Machine-learning estimates for possibly hypothetical materials:

Calculations on Cc Ga2Se3(010) on Pnma Ru2Si(001) with ML-r2SCAN+rVV10 (remark: this method failed a lab check) yield a work of separation W$_{sep}$ of 1.7 J/m2. Calculations on trigonal CaMg$_2$N$_2$(0001) deposited on scheelite-type CaZnF$_4$(101), coincidence cell 2 with ML-r2SCAN+rVV10 (remark: this method failed a lab check) yield a work of separation W$_{sep}$ of 1.7 J/m2. Calculations on P6/mmm YCo5(10-10) on I4/mmm Sr4As2O(001) with ML-r2SCAN+rVV10 (remark: this method failed a lab check) yield a work of separation W$_{sep}$ of 1.6 J/m2. Calculations on ScAl3C3 (10-12) [P6_3/mmc] on top of LaCrO3 (100) [Pnma] with ML-r2SCAN+rVV10 (remark: this method failed a lab check) yield a work of separation W$_{sep}$ of 2.6 J/m2. With ML-r2SCAN+rVV10, we obtain for P63/mmc Co(0001) on Pnma HfSi(001) (remark: this method failed a lab check) a work of separation W$_{sep}$ of 3.6 J/m2. Calculations on cubic BAs(110) deposited on TiO$_2$(110) [P4$_2$/mnm] with ML-r2SCAN+rVV10 (remark: this method failed a lab check) yield a work of separation W$_{sep}$ of 0.8 J/m2. Calculations on P4/mmm FePt(001) on Pa-3 CuS2(100) with ML-r2SCAN+rVV10 (remark: this method failed a lab check) yield a work of separation W$_{sep}$ of 3.2 J/m2. With ML-r2SCAN+rVV10, we obtain for rhombohedral LaCuO$_2$(11$\bar{2}$0) deposited on cubic CsF(100) (remark: this method failed a lab check) a work of separation W$_{sep}$ of 0.7 J/m2. Calculations on C49 ZrSi$_2$(010) deposited on orthorhombic Si$_2$N$_2$O(110) with ML-r2SCAN+rVV10 (remark: this method failed a lab check) yield a work of separation W$_{sep}$ of 2.4 J/m2. Calculations on orthorhombic Ag$_2$SeO$_4$(011) deposited on hexagonal Ru(10$\bar{1}$0) with ML-r2SCAN+rVV10 (remark: this method failed a lab check) yield a work of separation W$_{sep}$ of 2.7 J/m2. With ML-r2SCAN+rVV10, we obtain for orthorhombic Zn$_2$SnO$_4$(100) [spinel (110)] deposited on rhombohedral ZnPdF$_6$(01$\bar{1}$2) (remark: this method failed a lab check) a work of separation W$_{sep}$ of 1.0 J/m2. Calculations on hexagonal AuSn(0001) deposited on rhombohedral Ba$_3$As$_2$O$_8$(0001) with ML-r2SCAN+rVV10 (remark: this method failed a lab check) yield a work of separation W$_{sep}$ of 0.5 J/m2. Calculations on cubic BaZrO$_3$(100) deposited on trigonal CaI$_2$(0001) with ML-r2SCAN+rVV10 (remark: this method failed a lab check) yield a work of separation W$_{sep}$ of 0.3 J/m2. With ML-r2SCAN+rVV10, we obtain for Fm-3m ZrN(100) on P6/mmm ThIr5(10-10) (remark: this method failed a lab check) a work of separation W$_{sep}$ of 3.3 J/m2. Calculations on tetragonal NbPd$_3$(001) deposited on trigonal TiS$_2$(0001) with ML-r2SCAN+rVV10 (remark: this method failed a lab check) yield a work of separation W$_{sep}$ of 2.3 J/m2. Calculations on orthorhombic PdGe(101) deposited on orthorhombic TiSi(001) with ML-r2SCAN+rVV10 (remark: this method failed a lab check) yield a work of separation W$_{sep}$ of 2.6 J/m2. With ML-r2SCAN+rVV10, we obtain for fluorite CaF$_2$(110) deposited on orthorhombic Ag$_2$SeO$_4$(001) (remark: this method failed a lab check) a work of separation W$_{sep}$ of 0.6 J/m2. With ML-r2SCAN+rVV10, we obtain for cubic NbO(110) deposited on trigonal MgO$_2$H$_2$(0001) (remark: this method failed a lab check) a work of separation W$_{sep}$ of 0.9 J/m2. Calculations on rutile RuO$_2$(100) deposited on trirutile ZnSb$_2$O$_6$(101) with ML-r2SCAN+rVV10 (remark: this method failed a lab check) yield a work of separation W$_{sep}$ of 1.5 J/m2. Calculations on cubic Na$_2$Se(110) deposited on orthorhombic MgB$_7$(010) with ML-r2SCAN+rVV10 (remark: this method failed a lab check) yield a work of separation W$_{sep}$ of 1.2 J/m2. Calculations on I-42d AgInTe2(001) on Fd-3m Si(110), fit 2 with ML-r2SCAN+rVV10 (remark: this method failed a lab check) yield a work of separation W$_{sep}$ of 1.5 J/m2. Calculations on CsCl-type YbPd(111) deposited on hexagonal WS$_2$(0001) with ML-r2SCAN+rVV10 (remark: this method failed a lab check) yield a work of separation W$_{sep}$ of 1.1 J/m2. With ML-r2SCAN+rVV10, we obtain for Pm-3m FeNi3(111) on Pm-3m HfRu(110) (remark: this method failed a lab check) a work of separation W$_{sep}$ of 4.7 J/m2. Calculations on fcc Au(100) deposited on tetragonal Nb$_5$Te$_4$(100) with ML-r2SCAN+rVV10 (remark: this method failed a lab check) yield a work of separation W$_{sep}$ of 1.0 J/m2.